Estimates, from a fitted model

# ML-estimated Debye temperature θ_D [kelvins]; ML-estimated bulk modulus [GPa]; ML-estimated shear modulus μ [GPa]; ML-estimated volume per atom [Å³ per atom]
Cr1.45Fe0.55As | 350 120 56 13.52
Fe29Gd3Si4B10 | 490 180 98 11.20
Fe2Nb0.85Au0.15Pt12 | 270 270 86 14.84
NdFe10.31Ga1.69 | 360 120 58 13.75
Dy2Mg2Sn | 260 54 33.8 25.8
C13H3Cl2O2Te2 (P-1) | 220 12 7.1 14.67
Tc4GeSb6 (P-3) | 310 130 71 20.0
CuGeRh | 330 160 58 13.43